- EuCu₂F₇ (C2/c, No. 15), at 300 K: ML-r²SCAN phonon thermal conductivity of the isotopically pure crystal 2.0 W/(m K)
- YTlS₃ (C2/m, No. 12), at 300 K: ML-r2SCAN+rVV10 phonon thermal conductivity of the isotopically pure crystal 1.3 W/(m K)
- Rb2GeS3 (P-1), at 300 K: ML-r2SCAN+rVV10 phonon thermal conductivity of the isotopically pure crystal 0.6 W/(m K)
- Ga2Hg3Te6Se3 (Pa-3), temperature: 300: ML-r2SCAN+rVV10 r2SCAN-BTE orientationally averaged lattice thermal conductivity at room temperature in the isotopically pure limit 0.4 W/(m K)
- MoSiO₄ (Cmcm, No. 63), at 300 K: ML-r²SCAN phonon thermal conductivity of the isotopically pure crystal 27 W/(m K)
- NbH₃SO₂F₂ (P-3m1, No. 164), at 300 K: ML-r2SCAN+rVV10 phonon thermal conductivity of the isotopically pure crystal 3.2 W/(m K)
- Sc₂SiTePb₂O₁₁ (P-1, No. 2), at 300 K: ML-r²SCAN phonon thermal conductivity of the isotopically pure crystal 2.2 W/(m K)
- AgScTiS₄ (Imma, No. 74), at 300 K: ML-r²SCAN phonon thermal conductivity of the isotopically pure crystal 2.0 W/(m K)
- Na3VO3Se (P3), at 300 K: ML-r²SCAN phonon thermal conductivity of the isotopically pure crystal 1.3 W/(m K)
- Ba3RaCa4F16 (P-1), at 300 K: ML-r²SCAN phonon thermal conductivity of the isotopically pure crystal 1.5 W/(m K)
- CaMg₂Al₃InN₆ (R3, No. 146): ML-r²SCAN r2SCAN-BTE orientationally averaged lattice thermal conductivity at room temperature in the isotopically pure limit 18 W/(m K)
- CsGeTe₂ (P2₁/c, No. 14), temperature: 300: ML-r2SCAN+rVV10 r2SCAN-BTE orientationally averaged lattice thermal conductivity at room temperature in the isotopically pure limit 0.4 W/(m K)
- Sr₃Co₂O₆ (Ccce, No. 68), at 300 K: ML-r2SCAN+U phonon thermal conductivity of the isotopically pure crystal 4 W/(m K)
- Zr(CN2)2 (Pbcn), temperature: 300: ML-r2SCAN+rVV10 r2SCAN-BTE orientationally averaged lattice thermal conductivity at room temperature in the isotopically pure limit 2.0 W/(m K)
- Sr₂Mg₂TaIn₄N₇ (Fddd, No. 70), at 300 K: ML-r²SCAN phonon thermal conductivity of the isotopically pure crystal 4 W/(m K)
- Fe3(PO4)2 (P21/c), at 300 K: ML-r2SCAN+U phonon thermal conductivity of the isotopically pure crystal 4 W/(m K)
- Nd₃MnO₆ (Cmc2₁, No. 36), at 300 K: ML-r2SCAN+U phonon thermal conductivity of the isotopically pure crystal 3.2 W/(m K)
- AgIn₂AsTe₂ (P2₁/m, No. 11): ML-r2SCAN+rVV10 r2SCAN-BTE orientationally averaged lattice thermal conductivity at room temperature in the isotopically pure limit 1.2 W/(m K)
- Bi₂TeO₆ (P4₂/mnm, No. 136), temperature: 300: ML-r²SCAN r2SCAN-BTE orientationally averaged lattice thermal conductivity at room temperature in the isotopically pure limit 4 W/(m K)
- SrCd₂P₂ (P-3m1, No. 164), at 300 K: ML-r²SCAN phonon thermal conductivity of the isotopically pure crystal 5 W/(m K)
- Ba₂NiF₆ (P-3m1, No. 164), at 300 K: ML-r²SCAN phonon thermal conductivity of the isotopically pure crystal 2.0 W/(m K)
- Al₃Re₃SiO₁₇ (C2/c, No. 15), at 300 K: ML-r²SCAN phonon thermal conductivity of the isotopically pure crystal 2.5 W/(m K)
- HgAl₂Se₂Te₂ (Amm2, No. 38), at 300 K: ML-r²SCAN phonon thermal conductivity of the isotopically pure crystal 1.5 W/(m K)
- Cs₄Te₃As₂P (C2/m, No. 12), temperature: 300: ML-r2SCAN+rVV10 r2SCAN-BTE orientationally averaged lattice thermal conductivity at room temperature in the isotopically pure limit 0.28 W/(m K)